Estimates, from a fitted model

compound | ML-estimated Debye temperature [K]
Sr0.53Ca0.47PPd3: 225
Ca3Ir2O7: 388
Fe(IO3)2: 261
La2PtSn10: 202
Sr7Zr3: 159
Sc3Si2: 513
NbINi2: 208
Nb2PCl: 355